compound, space group, case, method, remark, result
LiInSnSe4, I-4, "neutral Se vacancy, Se-rich", ML-DFT (r2SCAN), -, formation enthalpy 1.73 eV
intermetallic CdZr4, P21/c, -, ML-r2SCAN+rVV10, -, bulk elastic modulus 94 GPa
BaGe4O9(10-10) slab, P-6c2, from the bulk band edges, ML-DFT (r2SCAN), -, ionization potential 8.03 eV
monolayer GaTe on Os(0001), -, -, ML-r2SCAN+rVV10, -, ideal work of separation (unrelaxed) 1.24 J/m^2
O, C2/m, -, ML-hybrid DFT (HSE06), -, electronic dielectric constant 2.60
amorphous In0.7Si0.3O1.65 on monolayer MoTe2, -, -, ML-r2SCAN with hybrid band edges, a learned potential made the glass; this method failed a lab check, conduction-edge offset (barrier for electrons) -0.60 eV
lithium calcium silicide Li3CaSi8, P-3m1, -, ML-DFT (r2SCAN), -, modulus of rigidity 41.2 GPa
"junction between AgTaO3 and LaLu0.75Al0.25O3, (001) orientation, at the in-plane lattice constant of BaSnO3", -, -, an ML model of a dielectric-dependent hybrid with spin–orbit coupling, this method failed a lab check, valence band lineup (first layer measured from the second layer) 0.22 eV
LiPO3, P21/c, 300 K, ML-DFT (r2SCAN), -, κL (isotopically pure) 2.52 W/(m·K)
titanium manganese oxide Ti3Mn2O8, P-1, (001) surface, ML-DFT (r2SCAN), -, ionization potential 5.11 eV
LaGeI3, Pnma, -, ML-r2SCAN+rVV10, -, predicted electronic band gap 1.60 eV
intermetallic Mn15Cr5Sn3Rh, P-3m1, -, ML-DFT (r2SCAN), -, ΔEf -0.03 eV atom⁻¹